# Approximate values from a learned model (not simulated directly)

* CaLaAlO$_4$ (space group Cmcm): ML-r²SCAN high-frequency dielectric constant 4.0